Machine-learning estimates, not calculations

{"compound": "diamond-cubic C", "system": "migration of the B interstitial, 3+ charge state", "method": "surrogate r²SCAN", "migration barrier [eV]": 1.26}